{"compound": "Ca6IrZn2", "space_group": "P21/c", "method": "ML-r2SCAN meta-GGA", "ε2^inter(3 eV)": 4.0}
{"compound": "tetragonal DyNi₂Sn₂BiO₁₂", "space_group": "P4/m", "method": "ML-r²SCAN+U", "elastic constant C11 [GPa]": 277}
{"compound": "tetragonal TiTa₅Ag₄", "space_group": "P4/mmm", "method": "ML-r2SCAN meta-GGA", "ε2^inter(0.5 eV)": 87}
{"compound": "monoclinic Mo₂ZnO₇", "space_group": "P2₁/c", "method": "ML-r²SCAN+rVV10", "energy advantage of parallel spin alignment over the best alternative arrangement [meV per magnetic atom]": -3}